Surrogate-model predictions

* θ-Al2O3, substitutional P on the O site as a nearest neighbour of Li at a site normally held by Al: estimated HSE06 (remark: shallow levels aren't counted) -1/-2 level, VBM-referenced 3.82 eV
* β-Ga2O3 (space group C2/m), one Mn atom in place of a host Ga atom as a nearest neighbour of the Cr interstitial: ML-HSE06 (remark: shallow levels aren't counted) transition level below conduction band (+3/+2) 3.23 eV
* 4H-SiC, complex of In substituting for C and a Fe interstitial: ML-estimated HSE06 (remark: shallow levels aren't counted) transition level for 0/-1 relative to the VBM 2.75 eV
* diamond cubic Si (space group Fd-3m), interstitial Co with interstitial C as its nearest neighbour: ML-estimated HSE06 binding energy (positive if they attract) (C_i(-1) + Co_i(+1) → C_i–Co_i(0)) 1.48 eV
* rock-salt MgO, P_O + V_O complex carrying total charge 0: ML-predicted HSE06 migration barrier 3.92 eV
* beta-Si3N4, complex of the Na interstitial and Ge occupying one Si site at nearest-neighbour separation: ML-estimated HSE06 (remark: shallow levels aren't counted) distance of the +1/-1 level below the conduction band 1.99 eV
* anatase TiO2 (space group I41/amd), nearest-neighbor pair of rhenium substituting for titanium and aluminum at a titanium site: ML-estimated HSE06 (remark: shallow levels aren't counted) thermodynamic charge transition level (0/-1) from the valence band 3.62 eV
* HfSiO4 (space group I41/amd), B on Si's site next to Re on Hf's site: surrogate HSE06 binding energy (positive if they attract) (B_Si(-1) + Re_Hf(0) → B_Si–Re_Hf(-1)) 0.09 eV